Machine-learning estimates, not calculations

We ran ML-r2SCAN+rVV10 on R-3 ZnTiO3(10-14) on P42/nmc ZrO2(100) and found that its work of separation is 1.73 J/m².
When Ti(10-11) on top of TaAs(103) is calculated with ML-r2SCAN+rVV10, the work of separation is 3.97 J/m².
We ran ML-r2SCAN+rVV10 on TaN(11-20) (P-62m) on top of Gd2BiO2(103) and found that its work of separation is 1.64 J/m².
When MgSiAs2(110) on top of RbPrSe2(10-11) is calculated with ML-r2SCAN+rVV10, the work of separation is 0.41 J/m².
When corundum-type In2O3(11−20) with a Pt(001) overlayer is calculated with ML-r2SCAN+rVV10 (remark: this method failed a lab check: a work of adhesion's change between two substrates), the work of separation is 1.72 J/m².
When TaB(101) with a Be(0001) overlayer is calculated with ML-r2SCAN+rVV10 (remark: this method has passed no lab check, and failed one on pairs that react), the work of separation is 3.35 J/m².
We ran ML-r2SCAN+rVV10 on TiAlN2(001) [rock salt (100)] on top of Hf2S(0001) and found that its work of separation is 3.25 J/m².
When Pm-3m HoTl(100) on F-43m GaSb(100) is calculated with ML-r2SCAN+rVV10 (remark: this method failed a lab check: work of separation), the work of separation is 2.32 J/m².
When ScSi(111) on top of TiTe2(0001) is calculated with ML-r2SCAN+rVV10, the work of separation is 0.84 J/m².
When YGe(010) on top of MgPd(110) is calculated with ML-r2SCAN+rVV10, the work of separation is 2.13 J/m².
We ran ML-r2SCAN+rVV10 on TaN(11-20) (P-6m2) on top of Ra(100) and found that its work of separation is 1.64 J/m².
When P63/mmc Ti(0001) on Pnma YF3(010) is calculated with ML-r2SCAN+rVV10 (remark: this method failed a lab check: work of separation), the work of separation is 0.97 J/m².
We ran ML-r2SCAN+rVV10 on SrAgP(10-12) on top of HgI2(001) and found that its work of separation is 1.05 J/m².
We ran ML-r2SCAN+rVV10 on Sn(110) on top of Te2O5(100) (remark: this method failed a lab check: work of separation) and found that its work of separation is 1.83 J/m².
When RhSi(110) on top of trigonal Si3N4(10-10) is calculated with ML-r2SCAN+rVV10 (remark: this method failed a lab check: work of separation), the work of separation is 1.96 J/m².
When ZrS(001) on top of ZrSiSe(001) is calculated with ML-r2SCAN+rVV10, the work of separation is 1.09 J/m².
We ran ML-r2SCAN+rVV10 on cubic C(110) on top of HoNiSb(110) and found that its work of separation is 3.06 J/m².
When KMgF3(100) on top of MnO2(100) is calculated with ML-r2SCAN+rVV10, the work of separation is 0.95 J/m².
When Im-3m Nb(110) on P-43m Cu3TaSe4(110) is calculated with ML-r2SCAN+rVV10 (remark: this method failed a lab check: work of separation), the work of separation is 1.74 J/m².
When Imm2 Cu2SnTe3(101) on P21/c Co2Al9(101) is calculated with ML-r2SCAN+rVV10, the work of separation is 1.66 J/m².
We ran ML-r2SCAN+rVV10 on Fm-3m SrS(100) on P63/mmc LaSeF(10-12) and found that its work of separation is 0.95 J/m².
When Cmcm BaZnOS(010) on R-3m CaUO4(01-12) is calculated with ML-r2SCAN+rVV10, the work of separation is 0.78 J/m².
We ran ML-r2SCAN+rVV10 on Nb(110) on NiSi2(110) (fluorite structure) (remark: this method has passed no lab check, and failed one on pairs that react) and found that its work of separation is 3.87 J/m².
When Te2O5(001) on top of BaSiO3(001) is calculated with ML-r2SCAN+rVV10, the work of separation is 0.92 J/m².
When ZrW2(100) on top of Ir3Ge7(100) is calculated with ML-r2SCAN+rVV10, the work of separation is 4.22 J/m².
We ran ML-r2SCAN+rVV10 on Ti2GaN(0001) on top of Ni3Sn4(100) and found that its work of separation is 3.92 J/m².
We ran ML-r2SCAN+rVV10 on Ni5Ge3(100) on top of SrTl(110) and found that its work of separation is 2.23 J/m².
When Sr(0001) on top of NaScO2(10-14) is calculated with ML-r2SCAN+rVV10 (remark: this method failed a lab check: work of separation), the work of separation is 0.41 J/m².
We ran ML-r2SCAN+rVV10 on Rh(110) on top of Nb3Te(111) and found that its work of separation is 5.73 J/m².
We ran ML-r2SCAN+rVV10 on Sr-terminated SrVO3(001) with a Na(110) overlayer (remark: this method has passed no lab check, and failed one on pairs that react) and found that its work of separation is 0.46 J/m².
When TaB(010) on top of KCl(110) is calculated with ML-r2SCAN+rVV10 (remark: this method failed a lab check: work of separation), the work of separation is 0.64 J/m².
When Mn5Ge3(10-10) on top of BeS(110) is calculated with ML-r2SCAN+rVV10 (remark: this method failed a lab check: work of separation), the work of separation is 0.8 J/m².